1. Na₂SbAsO₆ (space group P1), S_Sb defect: ML-r2SCAN with HSE06 band edges (remark: further charges may be stable) (0/+1) level relative to the valence band maximum 3.29 eV
2. Ge(SeO₃)₂ (space group Pa-3), F_O defect: ML-r2SCAN with HSE06 band edges (remark: further charges may be stable) (0/+1) level relative to the valence band maximum 2.72 eV
3. LuMgCuAs₂ (space group P3m1), Hᵢ defect: ML-DD-RSH-CAM (remark: further charges may be stable) (0/+1) level relative to the valence band maximum 0.09 eV
4. Mg15AuHf8O32 (space group P1), interstitial H: ML-HSE06 (remark: further charges may be stable) (0/+1) level relative to the valence band maximum 1.90 eV
5. ZnSc2S4 (space group Fd-3m), Co on Sc's site: ML-r2SCAN with HSE06 band edges (remark: further charges may be stable) (0/+1) level relative to the valence band maximum 0.41 eV
6. Li₂BaSrAsP (space group P3m1), Y_Sr defect: ML-HSE06 (remark: further charges may be stable) (0/+1) level relative to the valence band maximum 1.45 eV
7. SbVO₅ (space group P2₁/c), F_O defect: ML-HSE06 (remark: further charges may be stable) (0/+1) level relative to the valence band maximum 2.53 eV
8. FrCsRb₂Na₄Hf₂O₈ (space group Ima2), Al_Hf defect: ML-r2SCAN with HSE06 band edges (remark: further charges may be stable) (0/+1) level relative to the valence band maximum 0.88 eV
9. C₁₄H₁₅N₅O₆ (space group Pc), V_O defect: ML-r2SCAN+rVV10 with HSE06 band edges (remark: further charges may be stable) (0/+1) level relative to the valence band maximum 0.24 eV
10. La₃Sb₅O₁₂ (space group I-43m), Se_Sb defect: ML-r2SCAN (remark: further charges may be stable) (0/+1) level relative to the valence band maximum 2.38 eV
11. K₅Y₂Si₄O₁₃F (space group P2₁/m), Zr_Y defect: ML-HSE06 (remark: further charges may be stable) (0/+1) level relative to the valence band maximum 5.30 eV
12. LuScMoO₆ (space group P2₁/c), Oᵢ defect: ML-DD-RSH-CAM (remark: further charges may be stable) (0/+1) level relative to the valence band maximum 2.16 eV
13. ScVO₄ (space group Cmcm), Ti_Sc defect: ML-r2SCAN with HSE06 band edges (remark: further charges may be stable) (0/+1) level relative to the valence band maximum 3.56 eV
14. InGa₃O₆ (space group P-1), Br_O defect: ML-HSE06 (remark: further charges may be stable) (0/+1) level relative to the valence band maximum 3.72 eV
15. Ca₂SnO₄ (space group P4₁22), Sn_Ca defect: ML-HSE06 (remark: further charges may be stable) (0/+1) level relative to the valence band maximum 3.56 eV
16. MgAl₂Se₄ (space group P3), Seᵢ defect: ML-HSE06 (remark: further charges may be stable) (0/+1) level relative to the valence band maximum 0.69 eV
17. Cd2TiS4 (space group P4322), interstitial S: ML-r2SCAN with HSE06 band edges (remark: further charges may be stable) (0/+1) level relative to the valence band maximum 0.59 eV
18. MoO3 (space group Pna21), Au on O's site: ML-r2SCAN with HSE06 band edges (remark: further charges may be stable) (0/+1) level relative to the valence band maximum 2.47 eV
19. Ba5Se4S (space group Immm), La on Ba's site: ML-r2SCAN+rVV10 with HSE06 band edges (remark: further charges may be stable) (0/+1) level relative to the valence band maximum 2.82 eV
20. Ba₃Ga₄O₆(AsO₄)₂ (space group P321), As_Ga defect: ML-DD-RSH-CAM (remark: further charges may be stable) (0/+1) level relative to the valence band maximum 4.21 eV
21. Sr₅Zr₃H₈N₁₀ (space group P2₁/c), Nᵢ defect: ML-r2SCAN with HSE06 band edges (remark: further charges may be stable) (0/+1) level relative to the valence band maximum 1.13 eV
22. Ba₃SrCu₈Te₈ (space group Pm), V_Ba defect: ML-HSE06 (remark: further charges may be stable) (0/+1) level relative to the valence band maximum 0.01 eV
23. LaTa₃O₉ (space group Pnma), W_Ta defect: ML-r2SCAN with HSE06 band edges (remark: further charges may be stable) (0/+1) level relative to the valence band maximum 3.15 eV
24. Na₃LaPu₂Te₆ (space group C2/m), Sb_Pu defect: ML-HSE06 (remark: further charges may be stable) (0/+1) level relative to the valence band maximum 0.78 eV
25. C₆H₆CuN₅ (space group Pmmn), Mg_Cu defect: ML-r2SCAN with HSE06 band edges (remark: further charges may be stable) (0/+1) level relative to the valence band maximum 2.94 eV
26. Ni₂In₂O₇ (space group P2₁/m), Oᵢ defect: ML-DD-RSH-CAM (remark: further charges may be stable) (0/+1) level relative to the valence band maximum 1.27 eV
27. Ba₃Al₄O₉ (space group P-1), Cr_Al defect: ML-HSE06 (remark: further charges may be stable) (0/+1) level relative to the valence band maximum 3.37 eV
28. NaLi2YBi2 (space group P-3m1), Bi on Li's site: ML-HSE06 (remark: further charges may be stable) (0/+1) level relative to the valence band maximum 0.16 eV
29. wurtz-stannite Cu₂MgSiSe₄, Si_Mg defect: ML-HSE06 (remark: further charges may be stable) (0/+1) level relative to the valence band maximum 0.72 eV
30. CuGaO₂ (space group R-3m), Cuᵢ defect: ML-r2SCAN with HSE06 band edges (remark: further charges may be stable) (0/+1) level relative to the valence band maximum 2.32 eV
31. Ag2HgSiS4 (space group Pmn21), Ag vacancy: ML-r2SCAN with HSE06 band edges (remark: further charges may be stable) (0/+1) level relative to the valence band maximum 0.05 eV
32. FeSi4As4 (space group P1), Cr on As's site: ML-r2SCAN with HSE06 band edges (remark: further charges may be stable) (0/+1) level relative to the valence band maximum 0.44 eV